Estimated by a model fitted to DFT

Calculations on the sodium–vacancy pair moving on the gallium sublattice in β-gallium sesquioxide (5- charge state) with surrogate r2SCAN yield a migration barrier of 1.96 eV.
Calculations on P migration by the vacancy mechanism in HfO2 (space group P21/c) (monoclinic, on O's site, paired with a vacancy of O, charge -1) with ML-predicted HSE06 yield a migration barrier of 3.19 eV.
Calculations on the nickel–vacancy pair moving on the lanthanum sublattice in hexagonal lanthanum sesquioxide (4- charge state) with surrogate r2SCAN yield a migration barrier of 1.56 eV.
With ML-r2SCAN, we obtain for interstitial calcium diffusion in rhombohedral lithium metatantalate (2+ charge state) a migration barrier of 1.75 eV.
With ML-r2SCAN, we obtain for interstitial cobalt diffusion in tetragonal zirconium(IV) oxide (neutral charge state) a migration barrier of 1.58 eV.
With estimated r2SCAN, we obtain for interstitial yttrium diffusion in 4H-carborundum (3+ charge state) a migration barrier of 2.49 eV.
With ML-predicted HSE06, we obtain for the indium–vacancy pair moving on the germanium sublattice in rutile germanium(IV) oxide (5- charge state) a migration barrier of 2.6 eV.
With ML-estimated HSE06, we obtain for interstitial iron diffusion in bulk 2H-tungsten(IV) selenide (1+ charge state) a migration barrier of 0.87 eV.
Calculations on interstitial molybdenum diffusion in wurtzite aluminium nitride (3+ charge state) with ML-predicted r2SCAN yield a migration barrier of 2.19 eV.
Calculations on the bismuth–vacancy pair moving on the silicon sublattice in diamond-cubic elemental silicon (2- charge state) with estimated r2SCAN yield a migration barrier of 1.78 eV.
Calculations on interstitial phosphorus diffusion in bixbyite diindium trioxide (3+ charge state) with estimated r2SCAN yield a migration barrier of 1.68 eV.
Calculations on interstitial hafnium diffusion in diamond-cubic germanium (1+ charge state) with ML-predicted HSE06 yield a migration barrier of 1.89 eV.